Surrogate-model predictions

crystal, method, remark, work of separation [J m-2]
Pm-3m BaSnO3(100) grown on Pm-3m TlBr(110), ML-r²SCAN+rVV10, -, 0.61
Pm-3m SrMg(100) on Fm-3m LiF(100), ML-r²SCAN+rVV10, this method failed a lab check: work of separation, 0.33
Fm-3m Cu(100) grown on P6_3/mmc SrIn2P2(0001), ML-r²SCAN+rVV10, this method failed a lab check: work of separation, 2.23
Ni(001) deposited on MoN(0001), ML-r²SCAN+rVV10, "this method has passed no lab check, and failed one on pairs that react", 3.9
P6/mmm CoSn(10-10) grown on P6_3/mmc MnTe(0001), ML-r²SCAN+rVV10, this method failed a lab check: work of separation, 1.35
Rh(111) on TaN(110) (rock salt structure), ML-r²SCAN+rVV10, "this method has passed no lab check, and failed one on pairs that react", 4.53
P4/nmm ZrSiS(001) grown on Fd-3m MgCu2(100), ML-r²SCAN+rVV10, -, 1.4
P-421c Pd4Se(001) on Pm-3n W(100), ML-r²SCAN+rVV10, -, 5.34